These calculated values have been blurred a little, so none is exact

Within approximate HSE06 hybrid DFT, hydrogen at an interstitial site adjacent to hydrogen at an interstitial site in tetragonal SnO is found to have a complex binding energy for Fermi level at the valence band maximum (positive if bound) of 0.39 eV.